Approximate values: calculated results with some random noise added.

Entry for 1L-PbI₂/1L-MoₓW₁₋ₓTe₂ (x = 0.5): approximate r2SCAN+rVV10 with HSE06 band edges electron barrier from the lower sheet into the upper = about -0.31 eV.
For the migration barrier (along [0 0 1]) for Ga hopping between interstitial positions in rutile tin dioxide (q=+3), the approximate HSE06 hybrid DFT value is 0.3 eV.
In approximate HSE06 hybrid DFT, the binding energy (positive if they attract) (between neutral defects) associated with a N–C defect pair (N_Ge–C_Ge) in germanium (Ge) is about 0.1 eV.
Using approximate r2SCAN meta-GGA, we find that the energy relative to the main interface site (in place of Sb, in the interior of GaSb) for P in place of Sb at the interface of InAs on GaSb(001) (1.33×10¹⁴ per cm²) is 0.11 eV.
With the approximate r2SCAN meta-GGA functional, the free energy of segregation to grain boundaries for Mg solute in Rh at 600 K works out to about -0.32 eV.
When the AlAs-on-GaAs(001) heterointerface is treated with approximate r2SCAN meta-GGA, the valence band offset (AlAs less GaAs) is -0.36 eV.
